The numbers that follow are not calculations or measurements: all are machine-learned estimates of what the specified method would give. Some random noise has been added.

This section concerns the In_Si substitutional defect at the interface that SiGe3(001) forms with a-Y0.8Ta0.2O1.7 (remark: an idealized interface; a learned potential made the glass), whose dopant segregation energy in ML-r2SCAN is -0.4 eV.
In this work, the segregation energy (final minus initial energy as the dopant leaves the semiconductor interior for the best interface site) for As at a site normally held by Ge where Ni3Si meets Ge(110) (remark: an idealized interface) at the ML-r2SCAN level is -0.83 eV.
Modelling Yb3Si5 on Ge(100) with an extra C atom between lattice sites at the interface (remark: an idealized interface) with ML-r2SCAN, one finds that the dopant segregation energy is -2.1 eV.
The ML-HSE06 number for the association energy (energy cost of separating the pair) for neutral pair from neutral constituents of Bi on Al's site next to interstitial Ta in wurtzite AlN (P63mc) is about 0.80 eV.
The binding energy (positive if they attract) (between neutral defects) for the O_i–As_Si pair in zincblende Si0.5Ge0.5 (an ordered alloy), according to ML-HSE06, is about 0.8 eV.
With ML-r2SCAN, the relaxed film-substrate work of separation for the La(111)/Ti2N(101) (anti-rutile structure) interface after the addition of 7.0 Zr atoms per square nanometre (remark: not checked against measurements) is 2.1 J/m².
